Estimates, from a fitted model

ML-estimated bulk modulus [GPa]
Gd2Pd2O7 | 190
K2O10S3 | 19
FePdO2 | 180
Ba0.7Sr0.3O2 | 77
FeAsH15C17O10 | 15
LaMn0.9Ga0.1O3 | 140
NaCrAs2O7 | 67
Sr6NiSe6S | 48
Co(BrO3)2 | 24
Sn2SeO | 34
LuSnAs | 75
Pnma K2SeS4 | 16
Sr2Sn3OsO10 | 140
Ti2Bi7Rh12 | 150
C2/m Rb2RhO3 | 37
EuTi2V3O13 | 100
Mg2TlGe | 47
TeSe1.88S0.12 | 19
Ag6Cl8Mg | 37
P63/mcm Sr3Zn | 17
Mg2Ni12As7 | 140
ZnGeO3 | 200
TaC0.8946N0.0994 | 340
DyLa | 35
HoIn5Te | 48
Fm-3m SiB | 140
Sc0.98Al0.02Te | 66
Eu3B2P5 | 59
CrI3O9 | 42
La4N2Te2O | 63
HfZrInC | 140
CdMn2O4 | 170